Rough figures, taken from calculations and perturbed at random.

Question: For P in place of Ge or Si at the interface of Ge on Si(001) (0.84×10¹⁴ per cm²), what is the segregation energy from bulk Si in approximate r2SCAN meta-GGA? Answer: 0.1 eV.
When Mo_W–H_i in 2H-WSe2 is treated with approximate HSE06 hybrid DFT, the association energy (neutral pair from neutral constituents, > 0 is attractive) is 0.46 eV.
Next is N_O–Va_O in rutile SnO2, where approximate PBE0 puts the (+2/+1) CTL above the VBM at about 2.07 eV.
The dopant energy on the Si sublattice deep inside Si0.75Ge0.25, relative to the primary interface site that approximate r2SCAN meta-GGA assigns to Bi in place of Ge or Si at the interface of Si0.75Ge0.25 on Si(110) (1.19×10¹⁴ per cm²) (remark: the alloy is an ordered stand-in) is 0.04 eV.
The short answer is that the approximate r²SCAN (VASP, relaxed) electron injection barrier shift for the Se_Ge substitutional defect with 3 Ti, 2 Ge and 1 Si nearest neighbors at site 2 in plane 1 of Si0.5Ge0.5/a-Ti0.50(Si,Ge)0.50 interface sample 2 is about -0.04 eV.
The short answer is that the approximate r2SCAN meta-GGA interfacial segregation energy relative to bulk Al0.25Ga0.75As for B substituting for Al or Ga at the Al0.25Ga0.75As/GaAs(001) interface (1.56×10¹⁴ per cm²) is 0.03 eV.
For the barrier height for electrons going from SnS2 to LaOCl for the 2D heterostructure LaOCl/SnS2, the approximate r²SCAN+rVV10 with HSE06 band edges value is about 3.5 eV.
Entry for Bi in place of Ge or Si at the interface of Si0.75Ge0.25 on Si(110) (1.19×10¹⁴ per cm²) (remark: the alloy is an ordered stand-in): approximate r2SCAN meta-GGA segregation energy from bulk Si = -0.1 eV.
Within approximate r2SCAN meta-GGA, the segregation energy from bulk Ge for the Ge/Si0.25Ge0.75(001) heterojunction with an interfacial Ge or Si atom replaced by Se (0.79×10¹⁴ per cm²) (remark: the alloy is an ordered stand-in) comes to about -0.09 eV.
Based on approximate HSE06 hybrid DFT, the association energy (neutral pair from neutral constituents, > 0 is attractive) for Si_Hf–Sr_Hf in ordered Hf0.5Zr0.5O2 (Pc, an ordered alloy) (remark: the host may rearrange around Si_Hf–Sr_Hf(0)) is estimated at about 2.1 eV.
In this work, the association energy (EF = Ev + Eg/2, > 0 is attractive) for N_P–Va_In in InP (remark: N_P–v_In(+1) can rearrange into a lower defect; the host may rearrange around N_P–v_In(+1); N_P–v_In can rearrange into a lower defect; v_In can rearrange into a lower defect) at the approximate HSE06 hybrid DFT level is about 0.4 eV.
For the electron injection barrier shift of As for Si in plane 2 (site 4, with 1 Ni, 2 Ge and 2 Si as neighbours) at a contact of amorphous Ni0.50(Si,Ge)0.50 on Si0.5Ge0.5, sample 4, approximate r²SCAN (Ansatz, on VASP's structure) yields about -0.2 eV.
Note that the approximate HSE06 hybrid DFT (+2/+1) CTL below the CBM for Mg_Zn–W_In in InGaZnO4 (P2/m, an ordered alloy) is 0.81 eV.
